Output of a DFT surrogate for possibly hypothetical materials:

When Zr$_3$Re$_5$Os (space group R-3) is calculated with ML-r2SCAN meta-GGA, the formation energy with SOC is -0.40 eV per atom.
We ran ML-r2SCAN meta-GGA on Hf$_2$Mn$_2$Fe$_2$Si$_5$ (space group Ibam) and found that its formation energy with SOC is -0.51 eV per atom.